A fitted model's guesses (not calculations).

amorphous germanium-silicon-sulfur (11 at.% Ge, 10 at.% Si and 79 at.% S); an ML model of a learned potential; density 1.97 g/cm3
a-Si16.7P11Ba5.7O66.6; ML-r2SCAN+rVV10 (remark: a learned potential made the glass); tensile modulus 47.5 GPa
Lu3ZrN4 (P63/mmc); ML-r2SCAN meta-GGA; estimated band-gap energy 0.00 eV
InP3 contact to AlAs (001); ML-r2SCAN meta-GGA; interfacial energy 0.82 J/m2
Ga7BN8 (Cm); ML-HSE06 hybrid DFT; high-frequency relative permittivity 5.19
lithium orthophosphate (Pmn2_1), vanadium dopant on a lithium site; ML-r2SCAN with HSE06 band edges (remark: further charges may be stable); transition level ε(0/+1) measured from the VBM 5.58 eV
BL GeSbSe; ML-r2SCAN+rVV10 (remark: this method failed a lab check); work of separation 0.292 J/m2
CaThN2 (P6_3/mmc); ML-r2SCAN meta-GGA; high-frequency dielectric constant ε∞ (r2SCAN) 6.80